ML-r²SCAN gives the (11-20) surface of AgBeGaO3 (R3m) a VBM depth below vacuum of 5.64 eV.